Machine-learning estimates (not first-principles results).

largely disordered TlZn–ZrO2 interface, with 2 O/nm² at the interface; ML-DFT (r2SCAN) (remark: a learned potential made the glass); unrelaxed work of separation: 1.8 J/m²
Ba2Ta2O7 (Cmcm, #63), point defect Vac_Ta^{0}, Ta-rich conditions; ML-DFT (r2SCAN); formation energy: 14.9 eV
C3H9N3O2 (P212121), (010) surface; ML-r2SCAN+rVV10; surface energy: 0.2 J/m2
ordered In0.25Al1.75O3 (R-3, #148), point defect H_i, growth conditions giving the lowest defect formation energy; ML-r2SCAN with HSE06 band edges (remark: further charges may be stable); formation energy with Fermi level in mid gap: 1.5 eV